1. NiCu<sub>5</sub>Au<sub>4</sub> in P4/mmm: ML-r2SCAN compression modulus 164 GPa
2. YHoAg<sub>2</sub>Ge<sub>2</sub> in Pmmm: ML-r2SCAN compression modulus 90 GPa
3. Lu<sub>2</sub>Au<sub>2</sub>Sn in P4<sub>2</sub>/mnm: ML-r2SCAN compression modulus 97 GPa
4. BaAu2Si2 in Fddd: ML-r2SCAN compression modulus 79 GPa
5. Ti2HgCdB3 in P-3m1: ML-r2SCAN+rVV10 compression modulus 143 GPa
6. Li<sub>2</sub>GeO<sub>3</sub> in P6<sub>1</sub>: ML-r2SCAN compression modulus 74 GPa
7. La2Sc2Mn9N13 in P1: ML-PBEsol compression modulus 191 GPa
8. C3H6AgFN4 in Pnma: ML-r2SCAN+rVV10 compression modulus 22.5 GPa